{"formula": "SrMg2As2", "sg": "P-3m1", "case": "at 300 K", "xc": "ML-r2SCAN+rVV10", "Wigner coherence term as a percentage of total κL": 1}
{"formula": "tetragonal TlInTe₂", "sg": "I4̄2d, #122", "case": "T = 300 K", "xc": "ML-r2SCAN+rVV10", "Wigner coherence term as a percentage of total κL": 19}
{"formula": "monoclinic Gd₃ONS₂", "sg": "C2/m, #12", "case": "T = 300 K", "xc": "ML-r²SCAN", "Wigner coherence term as a percentage of total κL": 2}
{"formula": "monoclinic CuIrS₂", "sg": "P2₁/m, #11", "case": "T = 300 K", "xc": "ML-r²SCAN", "Wigner coherence term as a percentage of total κL": 0}
{"formula": "trigonal Hf₂CuAgAu₂S₈", "sg": "P3̄, #147", "case": "T = 300 K", "xc": "ML-r²SCAN", "Wigner coherence term as a percentage of total κL": 19}
{"formula": "orthorhombic SrYAgSe₃", "sg": "Pnma, #62", "case": "T = 300 K", "xc": "ML-r2SCAN+rVV10", "Wigner coherence term as a percentage of total κL": 14}
{"formula": "LiBaMnS3", "sg": "P21/m", "case": "at 300 K", "xc": "ML-r2SCAN+rVV10", "Wigner coherence term as a percentage of total κL": 10}
{"formula": "triclinic Ge₂Te₃", "sg": "P1̄, #2", "case": "T = 300 K", "xc": "ML-r²SCAN", "Wigner coherence term as a percentage of total κL": 15}
{"formula": "rhombohedral IrSeF", "sg": "R3m, #160", "case": "T = 300 K", "xc": "ML-r2SCAN+rVV10", "Wigner coherence term as a percentage of total κL": 0}
{"formula": "CuMg30MnO32", "sg": "P4/mmm", "case": "at 300 K", "xc": "ML-r2SCAN+U", "Wigner coherence term as a percentage of total κL": 6}
{"formula": "TiBr3", "sg": "P63/mcm", "case": "at 300 K", "xc": "ML-r2SCAN+U+rVV10", "Wigner coherence term as a percentage of total κL": 3}
{"formula": "orthorhombic YVO₄", "sg": "Pbcn, #60", "case": "T = 300 K", "xc": "ML-r²SCAN", "Wigner coherence term as a percentage of total κL": 12}
{"formula": "orthorhombic NdLaS₃", "sg": "Pnma, #62", "case": "T = 300 K", "xc": "ML-r²SCAN", "Wigner coherence term as a percentage of total κL": 9}
{"formula": "triclinic Th₆Mg₄Ge₂Pd₃O₂₃", "sg": "P1̄, #2", "case": "T = 300 K", "xc": "ML-r²SCAN", "Wigner coherence term as a percentage of total κL": 14}
{"formula": "Sb2CdGeO6", "sg": "Pbcn", "case": "at 300 K", "xc": "ML-r²SCAN", "Wigner coherence term as a percentage of total κL": 37}
{"formula": "orthorhombic SeO₃", "sg": "Pna2₁, #33", "case": "T = 300 K", "xc": "ML-r²SCAN", "Wigner coherence term as a percentage of total κL": 9}
{"formula": "tetragonal Na₂MnNi₂BiCl₆F₆", "sg": "I4̄, #82", "case": "T = 300 K", "xc": "ML-r2SCAN+U", "Wigner coherence term as a percentage of total κL": 35}
{"formula": "Ca2PbO4", "sg": "Pbam", "case": "at 300 K", "xc": "ML-r²SCAN", "Wigner coherence term as a percentage of total κL": 5}
{"formula": "Ba2ScMn3V2FeO14", "sg": "Imm2", "case": "at 300 K", "xc": "ML-r2SCAN+U", "Wigner coherence term as a percentage of total κL": 27}
{"formula": "monoclinic Sc₂NBr₂Cl", "sg": "C2/m, #12", "case": "T = 300 K", "xc": "ML-r2SCAN+rVV10", "Wigner coherence term as a percentage of total κL": 3}
{"formula": "monoclinic Ca₃Ti₂SnN₆", "sg": "C2/m, #12", "case": "T = 300 K", "xc": "ML-r²SCAN", "Wigner coherence term as a percentage of total κL": 16}
{"formula": "n = 2 Ruddlesden–Popper Ba₃Hf₂S₇", "case": "T = 300 K", "xc": "ML-r2SCAN+rVV10", "Wigner coherence term as a percentage of total κL": 16}
{"formula": "monoclinic CsRb₃CuP₄₆", "sg": "P2₁/c, #14", "case": "T = 300 K", "xc": "ML-r²SCAN", "Wigner coherence term as a percentage of total κL": 28}
{"formula": "monoclinic CaAs₂N₄", "sg": "Cc, #9", "case": "T = 300 K", "xc": "ML-r²SCAN", "Wigner coherence term as a percentage of total κL": 5}
{"formula": "tetragonal BaPtV₂O₈", "sg": "P4̄, #81", "case": "T = 300 K", "xc": "ML-r2SCAN+U", "Wigner coherence term as a percentage of total κL": 13}
{"formula": "orthorhombic Cs₂RbPuO₅", "sg": "Immm, #71", "case": "T = 300 K", "xc": "ML-r2SCAN+U", "Wigner coherence term as a percentage of total κL": 13}
{"formula": "rhombohedral Sr₄TeO₃", "sg": "R3̄m, #166", "case": "T = 300 K", "xc": "ML-r2SCAN+rVV10", "Wigner coherence term as a percentage of total κL": 5}
{"formula": "SrMgCuO3", "sg": "C2/m", "case": "at 300 K", "xc": "ML-r²SCAN", "Wigner coherence term as a percentage of total κL": 7}
{"formula": "monoclinic NiSrV₂O₇", "sg": "C2, #5", "case": "T = 300 K", "xc": "ML-r2SCAN+U", "Wigner coherence term as a percentage of total κL": 23}
{"formula": "monoclinic MgNb₄Bi₂O₂F₂₈", "sg": "C2/m, #12", "case": "T = 300 K", "xc": "ML-r²SCAN", "Wigner coherence term as a percentage of total κL": 43}
{"formula": "BAlCr4S8", "sg": "F-43m", "case": "at 300 K", "xc": "ML-r²SCAN", "Wigner coherence term as a percentage of total κL": 2}
{"formula": "orthorhombic RbNa₂HO₂", "sg": "Pnnm, #58", "case": "T = 300 K", "xc": "ML-r²SCAN", "Wigner coherence term as a percentage of total κL": 19}